Neither calculated nor measured, every value below is a machine-learned model's estimate of what the named method would find. Some random noise has been added.

In the ML-r2SCAN meta-GGA description of a single Fe interstitial at the interface between molybdenum mononitride and silicon(110) (remark: an idealized interface), the interface segregation energy (lowest-energy interface site minus semiconductor bulk site) is about -0.9 eV.
In this work, the impurity-modified work of separation for the gold(111)-on-niobium disilicide (11-21) interface carrying a sheet density of 2.6e14 S atoms per cm² (remark: this method has passed no lab check, and failed one on pairs that react) at the ML-r2SCAN+rVV10 level is 1.45 J m⁻².
For the relaxed work of separation (cost per unit area of detaching the film, with the impurity on the more favourable face) of silver(111) on N-ended ditantalum nitride (11-21) with B at a dose of 7.8e14 cm^-2 between them (remark: this method has passed no lab check, and failed one on pairs that react), ML-r2SCAN+rVV10 yields 1.5 J m⁻².
The binding energy of the added interstitial obtained with ML-HSE06 hybrid DFT for a vacancy whose nearest neighbours include four Sn in diamond cubic Si (Fd-3m) with an interstitial F atom attached (remark: all defects neutral) is 1.2 eV.
The predicted work of separation (relaxed, with the impurity staying on whichever surface gives the lower energy) for the rhenium(0001)/molybdenum disilicide (001) stack with C at a dose of 1.0e15 cm^-2 between the layers (remark: this method has passed no lab check, and failed one on pairs that react), using ML-r2SCAN+rVV10, is about 3.3 J m⁻².
With ML-r2SCAN meta-GGA, the dopant segregation energy for S substituting for Si placed at the palladium-on-silicon(001) interface (remark: an idealized interface) is -2.8 eV.
For W at an interstitial site at the boundary between silicon(111) and a film of YPb2 (remark: an idealized interface), the ML-r2SCAN meta-GGA segregation energy (dopant energy at the best interface site minus that inside the semiconductor) is -1.3 eV.
In ML-HSE06 hybrid DFT, the sequential binding energy (energy with which the preformed neutral cluster holds one further neutral interstitial) associated with an extra C atom between lattice sites trapped by a vacancy whose nearest neighbours include three N in diamond-cubic Ge is 4.0 eV.
For a system consisting of a pair made of the Pd interstitial and the Zn interstitial in theta-Al2O3, the ML-HSE06 hybrid DFT binding energy (positive if they attract) (between neutral defects) is 0.8 eV.
As for rhodium(111) bonded to O-ended PtCoO2(0001) with Ti at a dose of 1.3e15 cm^-2 in between (remark: not checked against measurements), the relaxed separation energy per unit area with ML-r2SCAN meta-GGA comes out at about 5.59 J m⁻².
For reference, the ML-r2SCAN meta-GGA dopant segregation energy (best interface site relative to the semiconductor interior, negative if the interface is preferred) for an interface between Lu5Si3 and silicon(001) containing a single W interstitial (remark: an idealized interface) is -2.96 eV.
The predicted best-site segregation energy for interstitial Zn in the interfacial region of Tm0.7Al0.3O0.91N0.39/SiGe3(001) (remark: an idealized interface; a learned potential made the glass), using ML-r2SCAN meta-GGA, is about -4.3 eV.
Applied to the hafnium(0001)/cobalt monosilicide (001) stack with 1.1e15 atoms/cm² of C between the layers (remark: not checked against measurements), ML-r2SCAN meta-GGA gives the interfacial work of separation as 1.4 J m⁻².
With exchange and correlation described by ML-r2SCAN meta-GGA, the relaxed work of separation (cost per unit area of detaching the film, with the impurity on the more favourable face) for ruthenium(0001) in contact with baddeleyite-structured hafnium oxide (111) across an interface containing 8.2 atoms of O per square nanometre (remark: not checked against measurements) is 0.64 J m⁻².
Estimated pairing energy (neutral defects, positive = bound) for a pair made of an interstitial nitrogen atom and an interstitial sulfur atom (N_i–S_i) in cubic cadmium(II) telluride (ML-HSE06 hybrid DFT): 2.0 eV.
Within the ML-HSE06 hybrid DFT approximation, the E_b (positive if bound) for neutral defects for the Mg_Si-Mnᵢ complex in Si (silicon) takes the value 2.3 eV.
Our ML-r2SCAN+rVV10 estimate of the work of separation for the interface between cobalt aluminide (110) and ε-TaN-structured tantalum nitride (11-20) containing 7.7e14 atoms/cm² of H (remark: this method has passed no lab check, and failed one on pairs that react) is 1.49 J m⁻².
